Estimated by a model fitted to DFT

Compound  Method  Remark  Ideal work of separation [J/m2]
WSi2(001) deposited on K2SnCl6(100)  surrogate r2SCAN+rVV10  this method failed a lab check: work of separation  0.31
PtSi(011) with a W(110) overlayer  surrogate r2SCAN+rVV10  this method has passed no lab check, and failed one on pairs that react  3.83
Ti3Al(0001) deposited on NbP(101)  surrogate r2SCAN+rVV10  -  4.15
Y5Ge3(0001) deposited on Cs(111)  surrogate r2SCAN+rVV10  -  0.68
Al(111) deposited on Mo3Te4(10-11)  surrogate r2SCAN+rVV10  -  0.95
fcc Co(110) deposited on NbAs2(001)  surrogate r2SCAN+rVV10  -  3.41
TaN(10-10) (P-6m2) deposited on Ni3S2(10-11)  surrogate r2SCAN+rVV10  -  1.17
Ti2AlN(0001) deposited on SrF2(110)  surrogate r2SCAN+rVV10  this method failed a lab check: work of separation  0.62